# Neural-network predictions for materials that may not exist (not simulated directly)

[ML-r2SCAN meta-GGA] Na3CdH5 (I4/mcm), (100) surface: energy of filled surface states above the top of the valence band = 0.17 eV
[ML-r²SCAN+rVV10] (001) C10H15MgNO9As2 surface (P-1): energy of filled surface states above the top of the valence band = 0.23 eV
[ML-r²SCAN+rVV10] HfP2S7 (Fddd), (103) surface: energy of filled surface states above the top of the valence band = 0.30 eV
[ML-r2SCAN meta-GGA] (112) BaAl2Ni2SnP2O12 surface (Pnma): energy of filled surface states above the top of the valence band = 0.50 eV
[ML-r2SCAN meta-GGA] (1-21) Ba2Sr3Ta4Nb6O30 surface (P-1): energy of filled surface states above the top of the valence band = 0.52 eV
[ML-r2SCAN meta-GGA] (100) Sr4GeN4 surface (P21/c): energy of filled surface states above the top of the valence band = 0.16 eV
[ML-r²SCAN+rVV10] Ag2InAlSe4 (I-4), (102) surface: energy of filled surface states above the top of the valence band = 0.23 eV
[ML-r²SCAN+rVV10] (001) SrGaSeS3 surface (I4): energy of filled surface states above the top of the valence band = 0.27 eV
[ML-r2SCAN meta-GGA] (10-1) barium germanate surface (C2/c): energy of filled surface states above the top of the valence band = 0.6 eV
[ML-r2SCAN meta-GGA] (110) InAlN2 surface (I-42d): energy of filled surface states above the top of the valence band = 0.21 eV
[ML-r²SCAN+U] (0001) TiCrF6 surface (R-3): energy of filled surface states above the top of the valence band = 0.54 eV
[ML-r²SCAN+rVV10] K3CuS2 (R-3c), (01-12) surface: energy of filled surface states above the top of the valence band = 0.19 eV
[ML-r2SCAN meta-GGA] (113) PrSc3S6 surface (P21/m): energy of filled surface states above the top of the valence band = 0.29 eV
[ML-r²SCAN+U] SrSc2SnO6 (I4/mmm), (103) surface: energy of filled surface states above the top of the valence band = 0.34 eV
[ML-r2SCAN meta-GGA] (001) Al3Zn4Ga3SO12 surface (P1): energy of filled surface states above the top of the valence band = 0.7 eV
[ML-r2SCAN meta-GGA] (010) TaSeN surface (C2/m): energy of filled surface states above the top of the valence band = 0.22 eV
[ML-r2SCAN meta-GGA] (0001) Ca2LaNbO6 surface (R3): energy of filled surface states above the top of the valence band = 0.30 eV
[ML-r²SCAN+rVV10] SnS3 (P21/m), (10-1) surface: energy of filled surface states above the top of the valence band = 0.14 eV
[ML-r2SCAN meta-GGA] LuTaO4 (P2/c), (11-1) surface: energy of filled surface states above the top of the valence band = 0.30 eV
[ML-r²SCAN+rVV10] (101) Sn2(LuF4)F3 surface (Pnma): energy of filled surface states above the top of the valence band = 0.16 eV
[ML-r²SCAN+U] Ba3Fe2S6 (Imm2), (010) surface: energy of filled surface states above the top of the valence band = 0.25 eV
[ML-r2SCAN meta-GGA] (11-20) BaSn3O4 surface (P-3): energy of filled surface states above the top of the valence band = 0.19 eV
[ML-r2SCAN meta-GGA] (110) InGeAsO6 surface (P42nm): energy of filled surface states above the top of the valence band = 0.6 eV
[ML-r2SCAN meta-GGA] KNaF6 (R-3m), (01-12) surface: energy of filled surface states above the top of the valence band = 0.18 eV